These calculated values have been blurred a little, so none is exact

{"formula": "polar orthorhombic HfO2", "sg": "Pca21, no. 29", "case": "Si_i diffusion, net charge +4", "xc": "approximate r2SCAN", "migration barrier along [0 0 1] [eV]": 1.57}
{"formula": "m-ZrO2", "case": "Ca_Zr–Sr_Zr center", "xc": "approximate HSE06", "remark": "the host may rearrange around Ca_Zr–Sr_Zr(-2)", "ε(4-/2-) − Ev [eV]": 2.42}
{"formula": "β-Ga2O3", "sg": "C2/m, no. 12", "case": "N_O–Si_Ga center", "xc": "approximate HSE06", "binding energy Eb (energy cost of separating the pair) for (N_O–Si_Ga)^{0} from N_O^{-} + Si_Ga^{+} [eV]": 1.23}
{"formula": "alpha-Al2O3", "sg": "R-3c, no. 167", "case": "C_O–Cu_i center", "xc": "approximate HSE06", "remark": "C_O–Cu_i(+4) may not be converged; a level of C_O–Cu_i may be missing", "binding energy Eb (energy cost of separating the pair) for (C_O–Cu_i)^{4+} from C_O^{2+} + Cu_i^{2+} [eV]": 0.04}